Neural-network predictions (not first-principles results).

When C49-TiSi2 on β-Ga2O3(001) is calculated with ML-r²SCAN, the interface energy is -0.7 J/m².
When TaNi$_3$ on top of AlGaSb$_2$ (001) is calculated with ML-r²SCAN, the interface energy is 0.8 J/m².
When LaC$_2$ on top of AlGaN$_2$ (000-1) is calculated with ML-r²SCAN, the interface energy is 0.7 J/m².
When MoSi$_2$ on top of CdZnTe$_2$ (001) is calculated with ML-r²SCAN, the interface energy is 2.0 J/m².